All values below are estimates from a machine-learned model of what the named method would give, not calculations or measurements. Some random noise has been added.

ML-r2SCAN+rVV10 predicts the film-substrate work of separation (including relaxation, with the impurity remaining on the surface where it is more stable) for an overlayer of In(101) on rhombohedral MoB2-type MoB2(10-14) with 3.2 atoms of F per square nanometre at the buried interface (remark: this method has passed no lab check, and failed one on pairs that react) to be about 1.4 J/m2.
In the ML-HSE06 description of the 1NN complex of substitutional Ni on the Ge site with Bi on the O sublattice in rutile GeO2, the neutral complex binding energy is about 3.4 eV.
For the Ir(111)/OsB2(110) (ruthenium diboride structure) interface with 1/3 ML of B (remark: not checked against measurements), the film-substrate work of separation (including relaxation, with the impurity remaining on the surface where it is more stable) expected from ML-r2SCAN is about 2.9 J/m2.
For a layer of Co(0001) on a substrate of bixbyite-type Y2O3(110) with 11.4 S atoms per square nanometre sandwiched between them (remark: this method failed a lab check: a work of adhesion's change between two substrates), we find the ML-r2SCAN+rVV10 relaxed work of separation (impurity left on the energetically preferred surface) to be about 0.7 J/m2.
If you need the pair stabilization energy (energy saved by combining two neutral defects into a neutral complex) for S on the Ge sublattice paired with interstitial W at nearest-neighbour distance in SiGe, ML-HSE06 gives 1.0 eV.
This section concerns the Ta_i defect directly beside interstitial C in Ge (Fd-3m), whose complex binding energy (sum of the two neutral formation energies minus that of the neutral pair) in ML-HSE06 is 1.9 eV.
